# A fitted model's guesses for known or invented materials (not simulated directly)

Formula & Method & Remark & eWF [eV] \\
\hline
RuTa on amorphous HfO$_{2}$, with 7 O/nm² at the interface & ML-r2SCAN meta-GGA & a learned potential made the glass; this method failed a lab check & 4.44 \\